{"compound": "ordered Zr0.5Ti0.5Al", "space_group": "Cmcm", "method": "ML-r2SCAN", "resistivity times mean free path along best axis [×10⁻¹⁶ Ω m²]": 14}
{"compound": "Cu2Ag2SF4", "space_group": "P-3m1", "method": "ML-r2SCAN", "resistivity times mean free path along best axis [×10⁻¹⁶ Ω m²]": 25}
{"compound": "Ba2Pt3AuO4", "space_group": "P-4m2", "method": "ML-r2SCAN", "resistivity times mean free path along best axis [×10⁻¹⁶ Ω m²]": 19}
{"compound": "TiCo2Ni8Pt2", "space_group": "C2/m", "method": "ML-r2SCAN", "resistivity times mean free path along best axis [×10⁻¹⁶ Ω m²]": 11}
{"compound": "NaPt3AgB", "space_group": "P6/mmm", "method": "ML-r2SCAN", "resistivity times mean free path along best axis [×10⁻¹⁶ Ω m²]": 12}
{"compound": "Zr7Ni2Pt2", "space_group": "Imm2", "method": "ML-r2SCAN", "resistivity times mean free path along best axis [×10⁻¹⁶ Ω m²]": 12}
{"compound": "ThTa6Fe3Si6B2", "space_group": "I4/m", "method": "ML-r2SCAN", "resistivity times mean free path along best axis [×10⁻¹⁶ Ω m²]": 31}
{"compound": "Mg2CrTe", "space_group": "P63/mmc", "method": "ML-r2SCAN", "resistivity times mean free path along best axis [×10⁻¹⁶ Ω m²]": 36}
{"compound": "EuZnRu2C11", "space_group": "I4/mcm", "method": "ML-r2SCAN", "resistivity times mean free path along best axis [×10⁻¹⁶ Ω m²]": 42}
{"compound": "Ba5Au2Ga2", "space_group": "P-3m1", "method": "ML-r2SCAN", "resistivity times mean free path along best axis [×10⁻¹⁶ Ω m²]": 33}
{"compound": "Zr5Al11As2P6", "space_group": "P-4m2", "method": "ML-r2SCAN", "resistivity times mean free path along best axis [×10⁻¹⁶ Ω m²]": 19}
{"compound": "tetragonal Cu3SnS4", "method": "ML-r2SCAN", "resistivity times mean free path along best axis [×10⁻¹⁶ Ω m²]": 21}
{"compound": "Fe2ScCo9", "space_group": "R-3m", "method": "ML-r2SCAN", "resistivity times mean free path along best axis [×10⁻¹⁶ Ω m²]": 10}
{"compound": "Dy5Ag2Nb", "space_group": "I4/mcm", "method": "ML-r2SCAN", "resistivity times mean free path along best axis [×10⁻¹⁶ Ω m²]": 25}
{"compound": "La3Mn2N5", "space_group": "Immm", "method": "ML-r2SCAN", "resistivity times mean free path along best axis [×10⁻¹⁶ Ω m²]": 40}
{"compound": "ordered Ba0.5Ca0.5Hf", "space_group": "Cmcm", "method": "ML-r2SCAN", "resistivity times mean free path along best axis [×10⁻¹⁶ Ω m²]": 26}
{"compound": "LaGe3", "space_group": "P63/mmc", "method": "ML-r2SCAN", "resistivity times mean free path along best axis [×10⁻¹⁶ Ω m²]": 6.8}
{"compound": "HfSc13Al3Te", "space_group": "P-421c", "method": "ML-r2SCAN", "resistivity times mean free path along best axis [×10⁻¹⁶ Ω m²]": 34}
{"compound": "VPt6Ga5", "space_group": "Cmmm", "method": "ML-r2SCAN", "resistivity times mean free path along best axis [×10⁻¹⁶ Ω m²]": 18}
{"compound": "CaY2HfZn18Fe3", "space_group": "P3m1", "method": "ML-r2SCAN", "resistivity times mean free path along best axis [×10⁻¹⁶ Ω m²]": 26}
{"compound": "YMg2Au4Al", "space_group": "R-3m", "method": "ML-r2SCAN", "resistivity times mean free path along best axis [×10⁻¹⁶ Ω m²]": 12}
{"compound": "Zr6Mo7", "space_group": "R-3m", "method": "ML-r2SCAN", "resistivity times mean free path along best axis [×10⁻¹⁶ Ω m²]": 12}
{"compound": "Ni4InSi", "space_group": "Pnma", "method": "ML-r2SCAN", "resistivity times mean free path along best axis [×10⁻¹⁶ Ω m²]": 11}
{"compound": "LaAg5Al2", "space_group": "I4/mmm", "method": "ML-r2SCAN", "resistivity times mean free path along best axis [×10⁻¹⁶ Ω m²]": 13}
{"compound": "ZrCu4Sb6Pt33", "space_group": "Cmcm", "method": "ML-r2SCAN", "resistivity times mean free path along best axis [×10⁻¹⁶ Ω m²]": 15}
{"compound": "Y4RhSeS2", "space_group": "P2/m", "method": "ML-r2SCAN+rVV10", "resistivity times mean free path along best axis [×10⁻¹⁶ Ω m²]": 18}
{"compound": "RbEu4F10", "space_group": "I4/mmm", "method": "ML-r2SCAN", "resistivity times mean free path along best axis [×10⁻¹⁶ Ω m²]": 91}
{"compound": "MnZn8Ga3Co5Ag", "space_group": "R-3", "method": "ML-r2SCAN", "resistivity times mean free path along best axis [×10⁻¹⁶ Ω m²]": 16}
{"compound": "SrCaBi6Pd4", "space_group": "P6/mmm", "method": "ML-r2SCAN", "resistivity times mean free path along best axis [×10⁻¹⁶ Ω m²]": 18}
{"compound": "Ni2IrCu", "space_group": "Pmm2", "method": "ML-r2SCAN", "resistivity times mean free path along best axis [×10⁻¹⁶ Ω m²]": 6.7}
{"compound": "CrRh2Cu", "space_group": "Pmmn", "method": "ML-r2SCAN", "resistivity times mean free path along best axis [×10⁻¹⁶ Ω m²]": 12}
{"compound": "Ti2PtCu3", "space_group": "Fddd", "method": "ML-r2SCAN", "resistivity times mean free path along best axis [×10⁻¹⁶ Ω m²]": 20}